Estimates, from a fitted model

For each compound: ML-estimated formation enthalpy [eV/atom]; ML-estimated bulk modulus [GPa]; ML-estimated Debye temperature θ_D [kelvin]; ML-estimated volume per atom [Å³]
Y3Cr5S9: -1.45 80 340 18.91
cubic ZrAg₃ (Pm3̄m, #221): -0.09 110 250 18.11
SrCl₂O₆: -0.87 29 270 15.37
BiS₀.₀₇Se₀.₉₃I: -0.36 23 130 31.9
Ge2CoNi: -0.26 150 390 13.29
Pr₂SSe₂: -2.30 70 250 26.0
Na₂In₂SeO₇: -1.68 80 370 13.19
RbMn₂O₄: -2.03 80 360 13.58
Na3CrN3 (Cc): -0.43 50 420 14.35
ScAsS₄: -0.89 27 260 23.0
KGe₂Br₅: -0.96 13 140 31.4
Yb₅Sn₃: -0.76 47 190 29.2
As₄B₂S₉: -0.29 13 200 22.7
Mn₄Zn₃Si₂Se₁₁: -0.79 51 240 23.5
triclinic CuAs₀.₈P₀.₂H₄O₅.₅ (P1̄, #2): -1.20 42 400 9.52
ScO2 (Fm-3m): -3.23 210 670 10.21
AgP: -0.02 65 240 19.16
Cr₄O₇: -2.19 230 710 9.46
Co2N0.8226O0.0914: -0.03 220 430 9.66
PdN: 0.27 180 350 11.48
orthorhombic Na₃As₁₁ (Pbcn, #60): -0.20 21 190 25.9
Cs₂ZnI₄: -1.40 9 95 47.1
FeBrO: -1.25 33 230 18.41
HfSnPt2: -0.96 180 190 17.68
Na₆CoSe₄: -1.09 29 230 24.7
La₅Sb₄: -1.26 66 210 31.9
P2Au: -0.13 90 280 18.55
Mn3Fe2Ni2O11: -1.71 180 550 9.90
CaY₂O₄: -3.74 120 490 13.82
SrY₂NiO₅: -3.10 140 420 13.00
Ag₃YF₆: -2.41 60 200 14.94
Fe₂.₄₁Al₀.₃₅O₃.₂Se₀.₈: -1.59 120 430 12.21